Neural-network predictions for possibly hypothetical materials (not calculations):

[ML-DFT (r2SCAN)] Cd2MgSSe2 (P2/m, No. 10): hole mass = 0.9 m_e
[ML-DFT (r2SCAN)] lithium aluminum diselenide (I-42d, No. 122): hole mass = 1.1 m_e
[ML-r2SCAN+rVV10] C18H32Cl8O6PdS4 (P-1, No. 2): hole mass = 17 m_e
[ML-DFT (r2SCAN)] CLa2N2Te2 (C2/m, No. 12): hole mass = 0.7 m_e
[ML-DFT (r2SCAN)] IO6ScSr (P312, No. 149): hole mass = 7 m_e
[ML-r2SCAN+rVV10] Ca2I6OSr2 (P-1, No. 2): hole mass = 2.3 m_e
[ML-r2SCAN+rVV10] CsNaPdCl4 (Pmmm): hole mass = 5 m_e
[ML-r2SCAN+rVV10] ordered Mg0.8Cd0.2Se (Cmc21, No. 36): hole mass = 1.6 m_e
[ML-r2SCAN+rVV10] Ce8H16I7Br (Fmm2): hole mass = 21 m_e
[ML-DFT (r2SCAN)] Cd2O3Sr (Cmcm, No. 63): hole mass = 1.3 m_e
[ML-r2SCAN+rVV10] C6H16Cl2Br2O3 (P21, No. 4): hole mass = 13 m_e
[ML-r2SCAN+U+rVV10] Br5H7K5MnU (R-3, No. 148): hole mass = 39 m_e